These calculated values have been blurred a little, so none is exact

Within approximate HSE06, the N_O substitutional defect next to a single Cu interstitial in corundum (Al2O3) is found to have a transition level above valence band (+3/+2) of 0.45 eV.
Within approximate HSE06, N-site F with an adjacent N vacancy, q = +3 in BN in F-43m (zinc-blende) (remark: The guest and the vacancy have formal charges of one sign, so they may repel, and be kept together only by the definition) is found to have a migration barrier (in all three dimensions) of 5.92 eV.
Within approximate r2SCAN, interstitial P atoms with charge -1 in GaAs (zinc-blende) is found to have a diffusion barrier (in all three dimensions) of 1.6 eV.
As replacing a Si atom paired with Ga at a Si site in diamond cubic Si was studied in approximate HSE06, where its binding energy for E_F pinned at the conduction band's bottom equals 0.7 eV.
In migration by the interstitial mechanism in Sc2O3 in Ia-3 (bixbyite, charge +1) was studied in approximate r2SCAN, where its migration enthalpy (in all three dimensions) equals 1.25 eV.
Within approximate HSE06, P on the Si sublattice immediately neighbouring a vacancy left by a missing N atom in beta-Si3N4 (remark: P_Si–v_N can rearrange into a lower defect) is found to have a +2/0 transition level relative to the CBM (downward) of 4.12 eV.
Within approximate HSE06, N at an O site next to Si on the La site in hexagonal La2O3 (remark: the host may rearrange around N_O(+1)) is found to have a fixed-charge binding energy for N_O(+1) + Si_La(+1) → N_O–Si_La(+2) of 0.82 eV.
The B interstitial carrying total charge +1 in GeO2 in P3121 (α-quartz) was studied in approximate r2SCAN, where its rate-limiting migration barrier (in all three dimensions) equals 3.22 eV.
The interstitial N atom carrying total charge +3 in TiO2 (anatase) was studied in approximate r2SCAN, where its migration enthalpy (in all three dimensions) equals 1.78 eV.
Al on the Zn sublattice adjacent to one H atom in an interstitial position in InGaZnO4 in P2/m (an ordered alloy) was studied in approximate HSE06, where its binding energy (positive if they attract) (between neutral defects) equals -0.23 eV.
Within approximate HSE06, interstitially diffusing Ge in the 0 charge state in ZnTe (zinc-blende) (remark: The lowest form's or the saddle's largest moves, in the smaller cell and then in HSE06, add up to over 0.8 Å, so HSE06's value is less sure) is found to have an activation energy for migration (in all three dimensions) of 0.36 eV.
B at a site normally held by C paired with the B-on-Si substitution at nearest-neighbour distance in 3C-SiC was studied in approximate HSE06, where its -1/-2 level relative to the VBM equals 1.54 eV.
Within approximate HSE06, Na on the Zn site next to interstitial H in cubic ZnS is found to have a transition level above valence band (0/-2) of 2.99 eV.
The Hf interstitial in charge state 0 in SiGe in F-43m (ordered zinc-blende, unpaired electrons: 2) was studied in approximate HSE06 (remark: If the spin changes on the way, to 0 unpaired electrons, the barrier in HSE06 could be as low as 1.75 eV), where its energy barrier for diffusion (excluding formation) (in all three dimensions) equals 2.54 eV.
Within approximate HSE06, a nearest-neighbor pair of a Na atom occupying a Cu site and Mg substituting for Cu in cuprite Cu2O is found to have a binding energy evaluated at the valence band's top of 0.5 eV.
N on O's site in monoclinic HfO2 was studied in approximate HSE06 (remark: N_O(+5) may not be converged), where its transition level above valence band (+5/+4) equals 0.67 eV.
Hafnium replacing a silicon atom paired with phosphorus substituting for silicon in α-quartz SiO2 was studied in approximate HSE06, where its charge-neutral pair binding energy equals 0.11 eV.
Interstitial zinc diffusion in C in Fd-3m (diamond-cubic, charge 0) was studied in approximate HSE06 (remark: At the lowest form the closed shell isn't the lowest electronic state; In r2SCAN, at the lowest form, the triplet lies only -0.04 eV from the closed shell before it relaxes, and no path was calculated in it), where its migration energy (along [1 0 -1]) equals 2.12 eV.
A Te_As substitution beside beryllium substituting for gallium in In0.5Ga0.5As, with In and Ga in alternate (001) planes (the real alloy is mostly random) was studied in approximate HSE06, where its complex binding energy with E_F at the conduction band's bottom equals 0.16 eV.
Within approximate HSE06, the nearest-neighbour pair of interstitial Ga and substitutional Zn on the Ga site in wurtzite GaN (remark: Zn_Ga–Ga_i(0) has rearranged away from the named sites) is found to have a binding energy (positive if they attract) (Fermi level at the conduction band's bottom) of 1.43 eV.
The Nb_Sn-Sb_Sn pair in rutile SnO2 was studied in approximate HSE06, where its binding energy in the neutral charge state equals -0.33 eV.
Within approximate HSE06, Si on the Hf sublattice and one P atom in place of a host Si atom side by side in zircon-type HfSiO4 (remark: P_Si–Si_Hf(-5) can rearrange into a lower defect; P_Si–Si_Hf(-5) may not be converged; some electrons of P_Si(-3) may be the host's own) is found to have a binding energy associated with P_Si(-3) + Si_Hf(-2) → P_Si–Si_Hf(-5) of 1.53 eV.
Within approximate r2SCAN, interstitial N in Al (fcc) is found to have a kinetic barrier to long-range diffusion (in all three dimensions) of 1.1 eV.
A vacancy of Te next to a vacancy of Te in zinc-blende CdTe was studied in approximate HSE06, where its thermodynamic +2/0 level above the valence band equals 1.03 eV.
Within approximate HSE06, a single Al atom replacing Zr in the first coordination shell of La on the Hf sublattice in HfZrO4 in Pc (an ordered alloy) (remark: the host may rearrange around Al_Zr–La_Hf(+2); the host may rearrange around Al_Zr–La_Hf(+1)) is found to have a position of the +2/+1 level above the VBM of 0.08 eV.
O interstitial in CoSi2 in Fm-3m (fluorite-type) was studied in approximate r2SCAN, where its migration barrier (in all three dimensions) equals 1.71 eV.
The +1 state of Ag in interstitial configuration in zinc-blende ZnSe was studied in approximate r2SCAN, where its rate-limiting migration barrier (in all three dimensions) equals 0.11 eV.
A vacancy of O next to a vacancy of O in bromellite (BeO) was studied in approximate HSE06, where its E_B (neutral) equals 0.14 eV.
O at a P site next to the P vacancy in cubic InP in F-43m was studied in approximate HSE06 (remark: the host may rearrange around O_P–v_P(+2); the host may rearrange around O_P–v_P(0)), where its CBM-referenced depth of ε(+2/0) equals 0.79 eV.
A nearest-neighbor pair of C in place of one N atom and a B atom occupying an Al site in wurtzite AlN was studied in approximate HSE06 (remark: B_Al–C_N(+5) has rearranged away from the named sites; B_Al–C_N(+5) may not be converged; C_N(+5) may not be converged), where its binding energy at E_F = the valence band's top equals 3.42 eV.
A nearest-neighbor pair of a Ti_Zr substitution and a N atom occupying an O site in monoclinic ZrO2 was studied in approximate HSE06, where its binding energy of the pair in charge state +2 equals 0.79 eV.
The Sn_Ge substitutional defect in the first coordination shell of the In_Ge substitutional defect in diamond-cubic Ge in Fd-3m was studied in approximate HSE06, where its binding energy evaluated at mid-gap equals -0.01 eV.